Estimated by a model fitted to DFT

* monoclinic HfO$_2$ [P2$_1$/c], Ru$_\text{i}$ migration, charge state +2: surrogate HSE06 migration barrier 3.8 eV
* 3C-SiC [F-43m], P on C's site next to interstitial H: ML-estimated HSE06 binding energy E$_b$ for P$_\text{C}^{•}$ + H$_\text{i}^{•}$ → (P$_\text{C}$-H$_\text{i}$)$^{••}$ (energy cost of separating the pair) -0.39 eV